ML-RPBE predicts that the (111) facet of tetragonal YHfCu₄ (P4/mmm) has a RPBE ΔE_ads(*N) of -1.38 eV.
ML-DFT (r2SCAN) predicts that rhombohedral Na₂BrF (R3̄m) has an effective hole mass of 2.72 mₑ.
ML-vdW-DF-cx gives the (001) facet of monoclinic PuTe₃ (P2₁/m) a specific surface energy of 0.18 J m⁻².
ML-hybrid DFT (HSE06) predicts that tetragonal InMo₄O₆ (P4/mbm) has a predicted E_gap of 0.00 eV.
ML-r2SCAN+rVV10 gives triclinic Tl₂PbSnCl₆ (P1̄) a predicted E_gap of 2.47 eV.
ML-DFT (r2SCAN) predicts that the (101) surface of YPtAl (Pnma) has a workfunction of 3.10 eV.
ML-DFT (r2SCAN) predicts that the (111) facet of cubic Tl₄SnO (F4̄3m) has a specific surface energy of 0.20 J m⁻².
ML-DFT (r2SCAN) gives rhombohedral Y₆ScRh₆ (R3̄m) a shear modulus of 37.6 GPa.